Estimates, from a fitted model

# ML-estimated static dielectric constant; ML-estimated Debye characteristic temperature [kelvin]; ML-estimated thermal conductivity [W/(m K)]; ML-estimated formation enthalpy [eV/atom]
AlNbCeO6 is 22.6 510 3.2 -3.3
La0.34Ca0.66MnO3 is 30.9 580 2.8 -2.7
LaTeIrO6 is 13.1 350 4.1 -1.9
H7Ir9Se7 is 13.3 210 5.8 -0.08
Ga6ZrSe4S19 is 8.4 230 1.8 -0.67
SrICl is 8.8 180 0.8 -2.4
ScBe2SiHO6 is 8.2 750 5.1 -3.0
KBe2Tl4F9 is 13.8 170 0.72 -2.6